# Values estimated by a neural network for materials that may not exist (not simulated directly)

Q: What does ML-r2SCAN give for Nb4Mn3Mg2 (P4_2/mnm)?
A: The modulus of rigidity is 50 GPa.